{"formula": "MnNi3Pt12", "sg": "P4/mmm", "xc": "ML-r2SCAN meta-GGA", "phonon-limited resistivity at 300 K [μΩ cm]": 13.5}
{"formula": "SrIn2", "sg": "Imma", "xc": "ML-r2SCAN meta-GGA", "phonon-limited resistivity at 300 K [μΩ cm]": 28.1}
{"formula": "MoNbTc", "sg": "P4/nmm", "xc": "ML-DFT (PBEsol)", "phonon-limited resistivity at 300 K [μΩ cm]": 7.7}
{"formula": "CrB-type ThCo", "xc": "ML-r2SCAN meta-GGA", "phonon-limited resistivity at 300 K [μΩ cm]": 16.9}
{"formula": "ScZn2", "sg": "Cmcm", "xc": "ML-DFT (PBEsol)", "phonon-limited resistivity at 300 K [μΩ cm]": 28.7}
{"formula": "Sc2Tc3Ga", "sg": "P63/mmc", "xc": "ML-r2SCAN meta-GGA", "phonon-limited resistivity at 300 K [μΩ cm]": 45.5}
{"formula": "ScCu2C2", "sg": "P-3m1", "xc": "ML-r2SCAN meta-GGA", "phonon-limited resistivity at 300 K [μΩ cm]": 12.5}
{"formula": "LuZr2TaPbC3", "sg": "P63mc", "xc": "ML-DFT (PBEsol)", "phonon-limited resistivity at 300 K [μΩ cm]": 19.6}
{"formula": "La3MgGa2", "sg": "P-3m1", "xc": "ML-r2SCAN meta-GGA", "phonon-limited resistivity at 300 K [μΩ cm]": 133}
{"formula": "Ti4Si", "sg": "I4/m", "xc": "ML-DFT (PBEsol)", "phonon-limited resistivity at 300 K [μΩ cm]": 105}
{"formula": "V12Co2GaSi", "sg": "Fm-3", "xc": "ML-DFT (PBEsol)", "phonon-limited resistivity at 300 K [μΩ cm]": 113}
{"formula": "Hf3Sc3S4", "sg": "I41md", "xc": "ML-r2SCAN meta-GGA", "phonon-limited resistivity at 300 K [μΩ cm]": 56}
{"formula": "SrGaBi2", "sg": "I-43m", "xc": "ML-PBEsol + SOC", "phonon-limited resistivity at 300 K [μΩ cm]": 86}
{"formula": "ZrTi3N4", "sg": "Cmmm", "xc": "ML-DFT (PBEsol)", "phonon-limited resistivity at 300 K [μΩ cm]": 17.2}
{"formula": "PdBe", "sg": "Pm-3m", "xc": "ML-r2SCAN meta-GGA", "phonon-limited resistivity at 300 K [μΩ cm]": 6.9}
{"formula": "Ti2Ni3Bi3", "sg": "Pca21", "xc": "ML-PBEsol + SOC", "phonon-limited resistivity at 300 K [μΩ cm]": 91}